Estimates, from a fitted model

For each compound: ML-estimated heat of formation [eV/atom]; ML-estimated Debye temperature [kelvins]
SrH<sub>4</sub>SO<sub>6</sub>: -1.7 344
Ir<sub>0.02</sub>Ru<sub>0.98</sub>S<sub>1.95</sub>: -0.70 540
LaRh: -0.71 181
Pnma KCaSb: -0.9 221
NdPt<sub>11</sub>: -0.24 237
LuO2: -3.3 401
Zn<sub>2</sub>N: 0.02 364
Ag2FeGeS4: -0.42 244